These calculated values have been blurred a little, so none is exact

According to approximate r²SCAN, S$_\text{i}$ diffusion in zircon-type HfSiO$_{4}$ in I4$_{1}$/amd (q=+2) has a migration energy barrier along the [0 0 1] direction of 1.52 eV.
According to approximate r²SCAN, He$_\text{i}$ diffusion in cuprite Cu$_{2}$O in Pn-3m (q=0) has a ΔE$_{m}$ for 3D migration of 0.38 eV.